Task: estimate the ML-r2SCAN+D3 result for a-Ge–Si–Te–Se (12 at.% Ge, 22 at.% Si, 27 at.% Te and 39 at.% Se) (remark: a learned potential made the glass).
Answer: ΔE_form -0.17 eV/atom

Q: What does ML-hybrid DFT (HSE06) give for a tungsten substitutional on tantalum (WTa) in TaAg₃S₄ [P4̄3m, no. 215] (remark: further charges may be stable)?
A: The charge-state transition level (0/−) referenced to the VBM is 2.44 eV.